Approximate values: calculated results with some random noise added.

This section concerns cubic ScAs(100)/hexagonal K3P(10-11) (remark: this method failed a lab check: work of separation), whose work of separation in approximate r²SCAN+rVV10 is about 0.7 J/m².
For orthorhombic CoB(001)/orthorhombic LaYO3(110) (remark: this method failed a lab check: work of separation), the work of separation at the approximate r²SCAN+rVV10 level of theory is about 1.8 J/m².
Using approximate r²SCAN+rVV10, we find that the work of separation for P-62m Pd2Si(10-10) on P4mm BaTiO3(110) (remark: this method failed a lab check: work of separation) is about 1.56 J/m².
The approximate r²SCAN+rVV10 work of separation for Fm-3m TaN(100) on Pm-3m Pd3Sn(100) is 3.07 J/m².
[approximate r²SCAN+rVV10] The work of separation for cubic MgPd(110)/cubic Ir2P(110) is 3.02 J/m².
